Surrogate-model predictions

Calculations on a Cu_i interstitial beside Na replacing a Hf atom in HfO2 in Pca21 with ML-estimated HSE06 (remark: shallow levels aren't counted) yield a -2/-4 level, VBM-referenced of 5.48 eV.
Calculations on the As_N-Fe_Al pair in wurtzite AlN in P63mc with estimated HSE06 (remark: shallow levels aren't counted) yield a 0/-1 level relative to the VBM of 3.42 eV.
With surrogate HSE06, we obtain for Be at an In site paired with a Lu_In substitution in bixbyite In2O3 (remark: shallow levels aren't counted) a (0/-1) level measured from the valence band maximum of 1.24 eV.
Calculations on a complex of aluminum at a gallium site and a gallium vacancy in zinc-blende GaAs in F-43m with ML-estimated HSE06 (remark: shallow levels aren't counted) yield a transition level above valence band (0/-1) of 0.24 eV.
With ML-predicted HSE06, we obtain for a Fe atom at an interstitial site beside substitutional Se on the O sublattice in α-quartz SiO2 (remark: shallow levels aren't counted) a E(+2/+1) − E_VBM of 1.68 eV.
Calculations on a copper interstitial paired with a manganese interstitial in diamond cubic Si in Fd-3m with ML-predicted HSE06 (remark: shallow levels aren't counted) yield an energy of the +2/+1 transition above the valence band top of 0.52 eV.
With ML-estimated HSE06, we obtain for a nearest-neighbor pair of Sc in place of one Si atom and a Mg_Si substitution in β-Si3N4 (remark: shallow levels aren't counted) a transition level above valence band (-1/-2) of 1.36 eV.
With ML-HSE06, we obtain for S on Te's site next to interstitial Zn in cubic ZnTe (remark: shallow levels aren't counted) a ε(+2/0) above the valence band maximum of 1.19 eV.
With ML-HSE06, we obtain for Li on the Ga sublattice as a nearest neighbour of P on the O sublattice in β-Ga2O3 (remark: shallow levels aren't counted) a +1/-1 level relative to the VBM of 2.96 eV.
With ML-HSE06, we obtain for a single Fe atom replacing Al and the V_Al defect on neighbouring sites in α-Al2O3 in R-3c (remark: shallow levels aren't counted) an energy of the -1/-2 transition above the valence band top of 1.89 eV.
Calculations on a pair made of a Si vacancy and a vanadium interstitial defect in zinc blende Si0.5Ge0.5 (ordered alloy) with ML-predicted HSE06 (remark: shallow levels aren't counted) yield a transition level above valence band (+1/0) of 0.14 eV.
Calculations on a nearest-neighbor pair of Sr in place of one La atom and I at an O site in hexagonal La2O3 in P-3m1 with ML-predicted HSE06 (remark: shallow levels aren't counted) yield a +2/0 thermodynamic level (from VBM) of 1.1 eV.